Learned estimates of DFT results for materials that may not exist

According to ML-r²SCAN, AlCoRh2 (I4/mmm) has a logarithmic derivative of the magnetic moment with respect to volume of 0.4.
According to ML-r²SCAN, Co9La2Si (Cmmm) has a ρλ along the worst axis of 26 ×10⁻¹⁶ Ω m².
At the ML-r²SCAN level, Ti2CaBa3O8 (P21/c) (at 300 K) shows a phonon frequency below which 50% of the heat is carried of 47 cm⁻¹.
At the ML-r2SCAN+U level, C9H17NO2 (P-1) (at 300 K) shows a volumetric specific heat at constant volume of 2.0 MJ/(m³ K).
According to ML-r²SCAN, NiMn3Sc2 (P63/mmc) has a root-mean-square Fermi velocity of 1.7 ×10⁵ m/s.
According to ML-r2SCANh, Al32Ge16SeS15 (P-4) has a predicted E_gap with SO coupling of 1.8 eV.
According to ML-r²SCAN, Ir5Sb2Ti2 (P-1) has a density of states at the Fermi level of 0.44 per eV per atom.
According to ML-r²SCAN, Ca3H5Br (P42/n) has a Young's modulus (Y) of 73 GPa.
At the ML-r2SCAN+U level, Sn3TeO6 (R-3) shows a predicted min. direct gap of 2.1 eV.
At the ML-r²SCAN level, Pt6AgCr (P4/mmm) shows a θD of 279 K.
At the ML-HSE06 with spin–orbit coupling level, the InP/In0.1875Ga0.8125As0.1875Sb0.8125 heterojunction on InP(110) shows a predicted band gap Eg of the second layer of 0.44 eV.
At the ML-r²SCAN level, MgB2C2 (Cmce) shows a refractive index (RI) of 2.9.